Machine-learning estimates, not calculations

* tetragonal TiAl3(112)/cubic Cs2SnCl6(100): ML-predicted r2SCAN+rVV10 (remark: this method failed a lab check: work of separation) work of separation W_sep 0.3 J m⁻²
* Pbcn Mo2C(010) on P21/m HfS3(001): ML-predicted r2SCAN+rVV10 (remark: this method failed a lab check: work of separation) work of separation W_sep 2.02 J m⁻²
* hexagonal NbSe2(0001)/trigonal Ti3O(0001): ML-predicted r2SCAN+rVV10 work of separation W_sep 3.11 J m⁻²
* orthorhombic BaTiO3(010)/mullite-type Bi2Al4O9(001): ML-predicted r2SCAN+rVV10 work of separation W_sep 0.5 J m⁻²
* hexagonal Pd2Si(0001)/cubic HfO2(111): ML-predicted r2SCAN+rVV10 (remark: this method failed a lab check: work of separation) work of separation W_sep 1.11 J m⁻²
* I41/amd Mo2N(100) on P21/m HfTe3(001): ML-predicted r2SCAN+rVV10 work of separation W_sep 1.41 J m⁻²
* cubic Ge(111)/cubic Mg3NF3(100): ML-predicted r2SCAN+rVV10 work of separation W_sep 0.77 J m⁻²
* rhombohedral SnSb2Te4(0001)/cubic Mg2Sn(111): ML-predicted r2SCAN+rVV10 work of separation W_sep 0.53 J m⁻²
* fcc Au(100)/orthorhombic GeAsSe(001): ML-predicted r2SCAN+rVV10 (remark: this method failed a lab check: work of separation) work of separation W_sep 0.66 J m⁻²
* hexagonal Ti5Si3(10-10)/hexagonal WB2(0001): ML-predicted r2SCAN+rVV10 work of separation W_sep 5.34 J m⁻²
* Sr(111) on Ga2O3(010) (β-gallia structure): ML-predicted r2SCAN+rVV10 (remark: this method failed a lab check: a work of adhesion's change between two substrates) work of separation W_sep 2.95 J m⁻²
* tetragonal SrGa4(112)/cubic HoTe(100): ML-predicted r2SCAN+rVV10 work of separation W_sep 1.26 J m⁻²